These calculated values have been blurred a little, so none is exact

zinc-blende InP (F-43m), Mg on In's site next to Sn on In's site by approximate HSE06 => binding energy (positive if they attract) (between neutral defects) 1.6 eV
cubic Y2O3, 1NN complex of the O monovacancy with F occupying one O site by approximate HSE06 => binding energy at E_F = the conduction band's bottom -0.03 eV
monoclinic Ga2O3, nearest-neighbour pair of N substituting for O and the Zr-on-Ga substitution by approximate HSE06 => fixed-charge binding energy (q = +1) -0.92 eV
monoclinic HfO2, nearest-neighbor pair of interstitial F and a C_O substitution by approximate HSE06 (remark: C_O–F_i(+3) can rearrange into a lower defect; C_O–F_i(+1) can rearrange into a lower defect; C_O–F_i can rearrange into a lower defect) => +3/+1 charge-state transition energy above the VBM 2.97 eV
alpha-Al2O3, Hf_Al-H_i complex by approximate HSE06 => transition level above valence band (+2/0) 4.28 eV
bixbyite In2O3 (Ia-3), substitutional nitrogen on the oxygen sublattice next to a vacancy on the oxygen site by approximate HSE06 => E_B (neutral) 1.63 eV
rutile GeO2 (P42/mnm), complex of substitutional F on the O sublattice and N in place of one O atom by approximate HSE06 (remark: F_O–N_O(+4) may not be converged) => energy gain upon F_O(+1) + N_O(+3) → F_O–N_O(+4) -0.73 eV
SnO (P4/nmm), Si on interstitial sites carrying total charge 0, tetragonal by approximate r2SCAN (remark: In r2SCAN a form with the displaced host atom further from the guest, or the host further rearranged, lies up to 0.2 eV below the lowest compact form; In r2SCAN, at the lowest form, the triplet lies only +0.07 eV from the closed shell before it relaxes, and no path was calculated in it) => rate-limiting migration barrier (within the (0 0 1) plane) 2.04 eV
4H-SiC, As on Si's site next to As on Si's site by approximate HSE06 => pair binding energy (As_Si(+1) + As_Si(+1) → As_Si–As_Si(+2)) -0.14 eV
β-Si3N4, 1NN complex of one Ge atom in place of a host Si atom with Ge at a site normally held by Si by approximate HSE06 => E_B (neutral) 0.48 eV
Si-I, complex of Ag on the Si site and interstitial H by approximate HSE06 (remark: at or just beyond a band edge in HSE06) => +2/+1 level, VBM-referenced -0.29 eV
wurtzite AlN, As_N substitution by approximate HSE06 (remark: As_N can rearrange into a lower defect) => charge transition level (+2/+1) below the conduction band minimum 5.08 eV
orthorhombic Si2N2O, one H atom in an interstitial position next to N occupying one O site by approximate HSE06 => binding energy (positive if they attract) (N_O(-1) + H_i(+1) → N_O–H_i(0)) 3.05 eV
alpha-quartz SiO2, O monovacancy next to As substituting for Si by approximate HSE06 (remark: at or just beyond a band edge in HSE06) => charge transition level (-1/-2) below the conduction band minimum -0.46 eV
Hf0.5Zr0.5O2 in hafnia's polar orthorhombic form, with Hf and Zr in alternate (001) planes, La_Hf-Ta_Hf pair by approximate HSE06 => pair binding energy at total charge 0 0.38 eV
zinc-blende GaP (F-43m), O in place of one P atom beside Mg substituting for Ga by approximate HSE06 => binding energy with the Fermi level at the valence band's top 1.37 eV
In0.5Ga0.5As, with In and Ga in alternate (001) planes (the real alloy is mostly random), first-neighbour pair formed by one Si atom in place of a host Ga atom and a vacancy left by a missing In atom by approximate HSE06 (remark: Si_Ga–v_In can rearrange into a lower defect; v_In can rearrange into a lower defect) => charge-neutral pair binding energy 0.99 eV
wurtzite ZnO, 1NN complex of one N atom in place of a host O atom with the Li interstitial by approximate HSE06 (remark: N_O–Li_i(+4) may not be converged; the host may rearrange around N_O(+3)) => complex binding energy, N_O(+3) + Li_i(+1) → N_O–Li_i(+4) -1.01 eV
zinc-blende GaAs, S_As-Te_As complex by approximate HSE06 (remark: the host may rearrange around S_As–Te_As(0)) => thermodynamic +2/0 level above the valence band 0.94 eV
ZnTe (F-43m), +1 state of interstitially diffusing Hf, zinc-blende, unpaired electrons: 3 by approximate HSE06 (remark: The search reached its limit of time before it had tried every likely hop, so a lower path is likelier than usual; If the spin changes on the way, to 1 unpaired electrons, the barrier in r2SCAN could be as low as 0.99 eV) => energy barrier for diffusion (excluding formation) (in all three dimensions) 1.62 eV
hexagonal La2O3, Al_La-O_i complex by approximate HSE06 => fixed-charge binding energy for Al_La(+1) + O_i(0) → Al_La–O_i(+1) 0.61 eV
wurtzite GaN (P63mc), F on N's site next to Fe on Ga's site by approximate HSE06 => binding energy for F_N(+2) + Fe_Ga(0) → F_N–Fe_Ga(+2) 0.09 eV
zinc-blende ZnS, Ti_i(+1), unpaired electrons: 3 by approximate r2SCAN (remark: If the spin changes on the way, to 1 unpaired electrons, the barrier in r2SCAN could be as low as 1.22 eV; If the spin changes on the way, to 1 unpaired electrons, the barrier in HSE06 could be as low as 1.34 eV) => hopping barrier for long-range diffusion (in all three dimensions) 1.54 eV
C (Fd-3m), +3 state of La(i), diamond-cubic by approximate HSE06 (remark: In r2SCAN, with 2 unpaired electrons, a form that isn't compact lies up to 1.6 eV below the one that the barrier counts from) => migration barrier (in all three dimensions) 2.9 eV
orthorhombic YF3, Br_i(+1) by approximate r2SCAN => energy barrier for diffusion (excluding formation) (along [0 1 0]) 1.3 eV
TiO2, Ta in interstitial configuration, q = +5, anatase by approximate r2SCAN (remark: In r2SCAN a form with the displaced host atom further from the guest, or the host further rearranged, lies up to 0.3 eV below the lowest compact form) => migration barrier (in all three dimensions) 2.47 eV
Cu2O (Pn-3m), Fe atom at an interstitial site in charge state +1, cuprite, unpaired electrons: 3 by approximate r2SCAN (remark: The search reached its limit of time before it had tried every likely hop, so a lower path is likelier than usual; The lowest form's or the saddle's largest moves, in the smaller cell and then in HSE06, add up to over 0.8 Å, so HSE06's value is less sure) => long-range migration barrier (in all three dimensions) 1.15 eV
m-ZrO2, C on O's site next to N on O's site by approximate HSE06 (remark: a level of C_O–N_O may be missing) => binding energy (positive if they attract) (C_O(+2) + N_O(-1) → C_O–N_O(+1)) 2.62 eV
SiGe (F-43m), migration of interstitial tantalum, ordered zinc-blende, charge +1, unpaired electrons: 2 by approximate r2SCAN => activation energy for migration (in all three dimensions) 1.93 eV
fluorite CaF2, nearest-neighbour pair of one H atom in an interstitial position and the O_F substitutional defect by approximate HSE06 => pair binding energy (O_F(0) + H_i(+1) → O_F–H_i(+1)) 0.56 eV